README: all listed values are machine-learned estimates of what the stated method would give and should not be cited as calculations or measurements. Some random noise has been added.

The entry for the carbon interstitial at the buried interface of Be-covered SiGe(100) (remark: an idealized interface) records the estimated r²SCAN interfacial segregation energy (energy at the preferred interface site, taking the semiconductor interior as zero) as about -2.48 eV.
Note that the estimated r²SCAN interface segregation energy (lowest-energy interface site minus semiconductor bulk site) for an interstitial hafnium atom at the junction of In and Si(111) (remark: an idealized interface) is -1.4 eV.
Question: For an extra niobium atom between lattice sites at the Os/Si(110) interface (remark: an idealized interface), what is the interfacial segregation energy in estimated r²SCAN? Answer: about -1.5 eV.
For a system consisting of phosphorus on the Si sublattice at the junction of PtGe2 and Si(110) (remark: an idealized interface), the estimated r²SCAN interface segregation energy (referenced to the dopant inside the semiconductor, negative if the best interface site attracts it) is -1.33 eV.
For a single chlorine interstitial sitting between the ErS film and the SiGe(110) surface (remark: an idealized interface), the segregation energy per dopant atom expected from estimated r²SCAN is about -4.4 eV.
Modelling WNi4 on Si(110) with one nickel atom in an interstitial position at the interface (remark: an idealized interface) with estimated r²SCAN, one finds that the interface segregation energy (referenced to the dopant inside the semiconductor, negative if the best interface site attracts it) is -1.68 eV.
Our estimated r²SCAN estimate of the segregation energy (best interface site versus semiconductor bulk, negative values favour pile-up) for an extra tungsten atom between lattice sites at the Si(110) face beneath a layer of Re (remark: an idealized interface) is -2.3 eV.
The estimated r²SCAN prediction for the minimum segregation energy (interface minus semiconductor interior, at the most favourable site) of substitutional aluminum at the Lu5Si3 (relaxed from COD 7222809)/Si(100) interface (remark: an idealized interface) is -1.08 eV.
With exchange and correlation described by estimated r²SCAN, the interfacial segregation energy (energy at the preferred interface site, taking the semiconductor interior as zero) for one sulfur atom in place of a host Si atom in the interfacial region of Be/Si(110) (remark: an idealized interface) is about -2.25 eV.
The estimated r²SCAN data give the bulk-to-interface transfer energy (dopant energy at the best interface site minus that in the semiconductor) for indium occupying one Si site located at the Si(111)/YS boundary (remark: an idealized interface) as -1.04 eV.
Note that the estimated r²SCAN best-site segregation energy (interface minus semiconductor interior) for the amorphous In0.8Nb0.2O1.7/Si(100) heterointerface hosting an interstitial oxygen atom (remark: an idealized interface; a learned potential made the glass) is about -1.91 eV.
Here the best-site segregation energy (interface minus semiconductor interior) for the FeCo2Si (Heusler type)/Si(110) interface with aluminum on a host lattice site (remark: an idealized interface) is given by estimated r²SCAN as -1.5 eV.
As for the K (bcc)/Si(111) interface with a single fluorine interstitial (remark: an idealized interface), the segregation energy (negative when the best interface site is more stable than a site inside the semiconductor) with estimated r²SCAN comes out at -3.8 eV.
